- NaCa3VN4 (P-1): ML-r²SCAN bulk modulus 85 GPa
- 1L InSe supported on Tl(0001): ML-r2SCAN+rVV10 unrelaxed work of separation 0.4 J/m²
- Y8As3S4 (C2/m): ML-r2SCAN+rVV10 plasma frequency 3.0 eV
- Mo(110)/OsO2(101) (rutile structure): ML-r2SCAN+rVV10 (remark: this method failed a lab check) work of separation 4.2 J/m²
- amorphous (SiO2)0.621(B2O3)0.221(Li2O)0.159: ML-r2SCAN+rVV10 (remark: a learned potential made the glass) Young's modulus 53 GPa
- TaHfPt6 (Fm-3m): ML-r²SCAN formation energy -0.9 eV per atom
- SrN2O6(100) deposited on Ru(0001): ML-r2SCAN+rVV10 (remark: this method failed a lab check) work of separation 1.3 J/m²
- Ti4CrCdInAl (F-43m): ML-r²SCAN shear modulus 49 GPa